Neural-network predictions (not calculations).

ML-r²SCAN+U and HSE06 run on Ni3Fe4(VO4)6 in P-1 finished: ion-clamped dielectric constant = 4.7
ML-r2SCAN run on Cu4HfSe4 in I-42m finished: ion-clamped dielectric constant = 8